Estimates from a network trained on simulations for real and hypothetical materials (not first-principles results):

compound  symmetry  case  theory  remark  result
Na2MnGa2O6  C2/m  -  ML-r2SCAN+rVV10 and HSE06  -  static εr 10.0
ordered Mg0.25Zn0.75O  P-43m  oxygen-site strontium (SrO)  ML-r2SCAN with HSE06 band edges  further charges may be stable  (0/+) defect level above the top of the valence band 2.78 eV
Ru3IrO6  R-3  -  ML-r2SCAN  -  effective mass (holes) 2.76 m_e
interface of β-Ga2O3 with β-(AlxIn1−x)2O3 (x = 0.75) grown on β-In0.25Ga1.75O3(010)  -  -  an ML model of a dielectric-dependent hybrid+SOC  this method failed a lab check  valence band offset of β-Ga2O3 with respect to β-Al1.5In0.5O3 0.26 eV
KBO2  I4_1md  -  ML-HSE06  -  predicted band gap 6.08 eV
non-crystalline Se0.7Ga0.13S0.1Ge0.07  -  -  ML-HSE06  a learned potential made the glass  predicted bandgap without tail states 1.99 eV
interface of SrZrxGe1−xO3 (x = 0.25) with LaScO3 grown on SrTiO3(001)  -  -  an ML model of a dielectric-dependent hybrid+SOC  this method failed a lab check  conduction band offset of LaScO3 with respect to SrZr0.25Ge0.75O3 1.69 eV
Hf4Sc2Br  P6_3/mmc  -  ML-r2SCAN  -  ΔEf -0.26 eV atom⁻¹
Cu2Cr3InS8  R-3m  -  ML-r2SCAN  -  modulus of rigidity 36.9 GPa
NbGa3 on InAlP2(001)  -  -  ML-r2SCAN  -  interface energy E_int 0.89 J/m^2
Ce2ScN  P6_3/mmc  -  ML-r2SCAN, quasi-harmonic to first order  -  direction-averaged linear expansion coefficient αL(300 K) computed with the r2SCAN functional 9.3 ×10⁻⁶ K⁻¹
Al2CoSn  Fm-3m  -  ML-r2SCAN  -  ΔEf 0.06 eV atom⁻¹